Approximate values from a learned model for possibly hypothetical materials (not simulated directly):

At the ML-r²SCAN+U and HSE06 level, MgTiN2O6 (P1) shows an electronic permittivity of 3.2.
According to ML-r²SCAN+rVV10 with HSE06 band edges, R-3m PdCoO2(0001) on F-43m ZnS(110) (remark: this method failed a lab check) has an electron barrier of 1.3 eV.
At the ML-r²SCAN+rVV10 level, a Sn(101) contact to monolayer BiOCl shows a unrelaxed work of separation of 0.3 J/m².
According to ML-r²SCAN+rVV10 with HSE06 band edges, K(110) in contact with CaTiO3(001) has an electron barrier of -0.1 eV.
According to ML-r²SCAN+rVV10, amorphous HfO2-Y2O3-SiO2 (21.2 mol% Y2O3 and 7.3 mol% SiO2, balance HfO2) (remark: a learned potential made the glass) has a formation energy of -3.7 eV/atom.
At the ML-r2SCAN level, RbEuCr2O8 (I-4) shows a hole mass of 10 m_e.
According to an ML model of a learned potential, amorphous Al45Si34La21 oxide has a density of 3.5 g/cm³.
According to ML-RPBE, the (100) face of LaPt4Sn (F-43m) has an adsorption energy of H by RPBE of -0.4 eV.
According to ML-r²SCAN+rVV10, AsTe3 (C2/m) has a formation energy of 0.1 eV/atom.
At the ML-r2SCAN level, Sr2Mg4Au3Zn (P-4m2) shows a formation energy of -0.5 eV/atom.
At the ML-r2SCAN level, NbWFe4 (F-43m) shows a plasma frequency of 3.4 eV.
At the ML-r2SCAN level, amorphous Ga2O3-SnO2-SiO2-GeO2 (26.4 mol% SiO2, 25.8 mol% Ga2O3 and 18.9 mol% GeO2, balance SnO2) (remark: a learned potential made the glass) shows a static dielectric constant of 10.